{"compound": "β-Al1.25In0.25Ga0.5O3/β-(AlxGa1−x)2O3 (x = 0.375) heterojunction, strained to β-AlGaO3 (−201)", "method": "an ML model of a dielectric-dependent hybrid + spin-orbit coupling", "remark": "this method failed a lab check", "electron barrier from the first layer into the second [eV]": -0.14}
{"compound": "K2AuP", "space_group": "Cmcm", "system": "Ba on Au's site", "method": "ML-HSE06", "remark": "further charges may be stable", "transition level above valence band (+1/0) [eV]": 1.42}
{"compound": "MgNiPt2", "space_group": "P4/mmm", "method": "ML-r2SCAN", "shear modulus [GPa]": 83}
{"compound": "BiSrSe3", "space_group": "Fdd2", "method": "ML-r2SCAN+rVV10", "shear modulus [GPa]": 16.4}
{"compound": "Gd2InTaO7", "space_group": "Imma", "system": "(101) facet", "method": "ML-r2SCAN", "surface energy [J/m2]": 1.20}
{"compound": "Y(TeO3)F", "space_group": "P21/m", "method": "ML-HSE06", "electronic permittivity": 2.98}
{"compound": "Ba3IrO6", "space_group": "P63/mmc", "method": "ML-r2SCAN", "energy of formation [eV/atom]": -2.22}
{"compound": "interface between V (110) and TaN-terminated ε-Fe2N-structured Ta2N (10−11)", "method": "ML-r2SCAN+rVV10", "remark": "this method failed a lab check", "work of separation [J/m²]": 4.27}
{"compound": "Mg3BeTe4", "space_group": "P-43m", "system": "H_i, at the allowed chemical potentials that minimize its formation energy", "method": "ML-r2SCAN+rVV10 with HSE06 band edges", "remark": "further charges may be stable", "formation energy with Fermi level in mid gap [eV]": 1.59}
{"compound": "amorphous Hf47Pb35B10La8 oxide", "method": "ML-r2SCAN", "remark": "a learned potential made the glass", "static dielectric constant": 19.9}
{"compound": "La3ZnN", "space_group": "Pnma", "method": "ML-r2SCAN", "plasma frequency [eV]": 1.54}
{"compound": "SrSiB3", "space_group": "Pnnm", "system": "temperature: 300", "method": "ML-r2SCAN", "mean lattice thermal conductivity with one isotope of each element at 300 K by the Boltzmann equation in r2SCAN [W/(m K)]": 15.6}